| Crystal | Symmetry | Functional | ε_2^inter(1.25 eV) |
|---|---|---|---|
| Ba2AgAu3Pd4 | P-4m2, tetragonal | ML-r²SCAN | 24.5 |
| Sc9Ga2Cu6Ag2Rh | P-4m2, tetragonal | ML-r²SCAN | 14.1 |
| Pt5Rh3 | P4/mmm, tetragonal | ML-r²SCAN | 44.6 |
| MgNiGe3 | I4mm, tetragonal | ML-r²SCAN | 31.2 |
| Ti9AuSn2 | P4/mmm, tetragonal | ML-r²SCAN | 36.9 |
| Sc3AuGa2Al3 | P-62m, hexagonal | ML-r²SCAN | 26.9 |
| Lu2Cu12Ni15Ge3Pt | P4/nbm | ML-r²SCAN | 34.1 |
| Mg4Ga2Ag5 | P2/m | ML-r²SCAN | 40.3 |
| YRhPdZn | Amm2, orthorhombic | ML-r²SCAN | 29.5 |
| MgInBi | C2/m, monoclinic | ML-r2SCAN+rVV10 | 39.1 |
| Y12Fe3Ni8Os | P4/mmm, tetragonal | ML-r²SCAN | 21.9 |
| Rh2GeSb | Pmc21 | ML-r²SCAN | 19.0 |